Approximate values: calculated results with some random noise added.

Result for As substituting for N at the AlN/GaN(0001) heterointerface (sheet concentration of 2.85×10¹⁴ atoms/cm²), approximate DFT-HSE06 level, relative energy (N site in bulk-like GaN vs. main interface site): about 0.0 eV.
We consider copper cadmium germanium selenide (001) (I-42m) on InPS4(100) (I-4), for which the approximate r2SCAN+rVV10 with HSE06 band edges conduction band step from InPS4 to Cu2CdGeSe4 is -0.1 eV.
The approximate DFT-r2SCAN data give the bulk-to-interface segregation energy ΔE_seg (GaP bulk reference) for the GaP/Si(001) heterojunction with Cu incorporated interstitially at the interface (sheet concentration of 0.84×10¹⁴ atoms/cm²) as about -0.79 eV.
Turning to the interface of GaAs on Ge(110), the approximate DFT-HSE06 valence band step from Ge to GaAs amounts to -0.3 eV.
The approximate DFT-r2SCAN bulk-to-interface segregation energy ΔE_seg (Si0.75Ge0.25 bulk reference) for Sn substituting for Ge or Si at the Si/Si0.75Ge0.25(001) interface (sheet concentration of 0.41×10¹⁴ atoms/cm²) (remark: the alloy is an ordered stand-in) is 0.0 eV.
For Ga substituting for Si in plane 4 (site 1, 4 Si neighbors) at the a-Ti0.33Si0.67/Si interface, sample 1, approximate r2SCAN (VASP, relaxed) gives the segregation energy relative to the bulk as -0.70 eV.
As for Pmc21 AlGaN2(010) [wurtzite (10-10)] on P2/c MgWO4(010), the conduction band step from MgWO4 to AlGaN2 with approximate r2SCAN+rVV10 with HSE06 band edges comes out at about 1.4 eV.
For the highest saddle-point energy for solute jumps for Cl migration by the vacancy mechanism in ZnS (F-43m, zinc-blende, on S's site, paired with a vacancy of S, charge +3) (remark: The guest and the vacancy have formal charges of one sign, so they may repel, and be kept together only by the definition), the approximate DFT-r2SCAN value is about 0.64 eV.
For P in place of Ge or Si at the interface of Ge on Si(001) (1.69×10¹⁴ per cm²), approximate DFT-r2SCAN gives the site energy w.r.t. the main interface site (substitutional, 1st Ge atomic layer) as 0.2 eV.
Estimated barrier to migration in the [0 0 1] direction for C migration by the interstitial mechanism in HfO2 (P21/c, monoclinic, charge +4) (approximate DFT-HSE06): 0.59 eV.
Within the approximate dielectric-dependent hybrid + SOC approximation, the valence band step from β-Al1.25Ga0.75O3 to β-Al1.25In0.25Ga0.5O3 for the β-Al1.25In0.25Ga0.5O3/β-Al1.25Ga0.75O3 heterojunction, (−201) orientation, at the in-plane lattice constant of β-Al0.75Ga1.25O3 (remark: this method failed a lab check: barrier for holes) takes the value 0.32 eV.
Based on approximate DFT-HSE06, the pair binding energy (energy cost of separating the pair) for neutral defects for Mg on C's site next to a vacancy of C in C (Fd-3m) is estimated at 9.24 eV.
Modelling the complex formed by nitrogen incorporated on the oxygen sublattice and silicon incorporated on the germanium sublattice in rutile germanium oxide (P42/mnm) with approximate DFT-r2SCAN, one finds that the lowest total energy found for defects 4.41 Å apart minus that of the nearest pair in the -1 charge state is about -0.31 eV.
The barrier to migration in the [1 0 0] direction that approximate DFT-r2SCAN assigns to interstitial platinum diffusion in ordered ferroelectric hafnium zirconate (Pc, q = +2) is 1.87 eV.
With exchange and correlation described by approximate DFT-r2SCAN, the energy of segregation from the germanium interior to the interface for the GaAs/Ge(001) heterojunction with H incorporated interstitially at the interface (sheet concentration of 1.55×10¹⁴ atoms/cm²) (remark: another sort of site lies lower) is -0.07 eV.
